Machine-learning estimates for materials that may not exist.

When the tetragonal Na8 Ta1 (301) surface (I4/mmm, No. 139) is calculated with ML-r2SCAN meta-GGA, the work function Φ is 2.75 eV. We ran ML-r2SCAN meta-GGA on trigonal Hf3 Li8 N10 Sc2 Zr1 (P-3m1, No. 164) and found that its shear modulus μ is 131 GPa. When Mg8Ge8As15P (C2) is calculated with ML-HSEsol, the enthalpy of formation is -0.32 eV per atom. We ran ML-r2SCAN, quasi-harmonic to first order on orthorhombic Fe8 Ni10 Ru1 Ta1 (Cmcm, No. 63) and found that its r2SCAN-calculated average linear thermal expansivity at T = 300 K is 10.7 ppm/K. When the orthorhombic La1 Mg14 Ni1 (013) surface (Amm2, No. 38) is calculated with ML-r2SCAN meta-GGA, the surface energy per unit area is 0.77 J/m^2. We ran ML-r2SCAN meta-GGA on the monoclinic Ba6 N2 P1 (110) surface (C2/m, No. 12) and found that its r2SCAN-calculated oxygen adsorption energy ΔE_O is -2.24 eV. We ran an ML model of the study of adsorption in HSE06+D4 (starting from r2SCAN+rVV10's structures) on the tetragonal Dy2 Ge2 O7 (101) surface (P4$_1$2$_1$2, No. 92) and found that its CO adsorption energy (HSE06+D4) is -0.80 eV. We ran ML-r2SCAN+rVV10 on triclinic CdAg$_2$F$_6$·6H$_2$O (P-1, No. 2) and found that its hole effective mass m$_h$* is 8.4 m0. We ran ML-DD-RSH-CAM on carbon incorporated on the antimony sublattice (C$_{\mathrm{Sb}}$) in orthorhombic Al1 Ga1 In1 Sb3 (Imm2, No. 44) (remark: further charges may be stable) and found that its ε(0/-1) − E$_v$ is 0.00 eV. We ran ML-r2SCAN meta-GGA on a dilute Cu solute in Cr (Im-3m) and found that its solution energy E$_{sol}$ (elemental solute reference) is 0.90 eV. When the monoclinic Fe2 Pd1 S4 (010) surface (P2/c, No. 13) is calculated with an ML model of the study of adsorption in HSE06 (starting from r2SCAN+rVV10's structures), the hydrogen adsorption energy calculated with the HSE06 hybrid functional is -0.04 eV. When Cu2HgBe2O6 (P1) is calculated with ML-HSE06 hybrid DFT, the predicted band gap is 1.72 eV. We ran ML-r2SCAN meta-GGA on triclinic Ca1 Ge2 O14 P2 Sn4 (P-1, No. 2) (remark: without LO-TO splitting) and found that its highest phonon wavenumber at q = 0 (without LO–TO splitting) is 1086 cm^-1. We ran ML-r2SCAN meta-GGA on the hexagonal Na2 S2 (10-11) surface (P6$_3$/mmc, No. 194) and found that its ionization potential (IP) is 3.32 eV. When LaPt7 (Fm-3m) is calculated with ML-r2SCAN meta-GGA, the predicted band gap is 0.00 eV. We ran ML-HSE06, on the structure from r2SCANh on rhombohedral Al1 O12 Re3 (R3c, No. 161) and found that its ε$_∞$ (HSE06) is 2.60.